At the ML-r2SCAN meta-GGA level, Ca2BiTaO6 [C2/m] shows a C11 of 242 GPa.
According to ML-r2SCAN meta-GGA, Rh7Au2Sn [I4/mmm] has a C11 of 297 GPa.
At the ML-r2SCAN+rVV10 level, Sr3CaZnAs10Pd4 [P-1] shows a C11 of 112 GPa.
At the ML-r2SCAN meta-GGA level, Mg4Be17AlAg6 [P-3m1] shows a C11 of 224 GPa.